## Ba2Mg7Ga6As12 (space group P21)
ML-TASK results
predicted electronic band gap: 1.79 eV

## YCrAs2 (space group P4/mcc)
ML-r2SCAN meta-GGA results
bulk modulus B: 83 GPa

## La2RuAuN (space group P4/mmm)
ML-r2SCAN meta-GGA results
modulus of rigidity: 42.1 GPa

## CuI2Br bilayer
ML-r²SCAN+rVV10 results
remark: this method failed a lab check
energy per unit area required to separate the layers: 0.258 J/m²

## Rb2TiGe2Se5 (space group C2/c)
ML-r²SCAN+rVV10 results
bulk modulus B: 25.5 GPa

## crystalline W3Al on amorphous Al2O3
ML-r2SCAN meta-GGA results
remark: a learned potential made the glass
work of separation W_sep without relaxation: 2.42 J/m²

## Fr3Ca2Cl7 (space group I4/mmm)
ML-r²SCAN+rVV10 results
electron band mass: 0.41 m_0

## LuTa3O9 (space group P21/m)
ML-r2SCAN meta-GGA results
bulk modulus B: 156 GPa

## Cu2Ni5Te16Ru5 (space group P6322)
ML-r2SCAN meta-GGA results
formation energy per atom: -0.19 eV/atom

## Nd2TiVO6 (space group C2/m), neutral Nd vacancy, Nd-rich
ML-r2SCAN meta-GGA results
E_form: 4.88 eV

## bcc strontium, dilute W impurity
ML-r2SCAN meta-GGA results
heat of solution with respect to the pure elemental solute: 2.56 eV

## Mg3FeInN4 (space group P2/m)
ML-r2SCAN meta-GGA results
optical dielectric constant calculated with r2SCAN: 6.95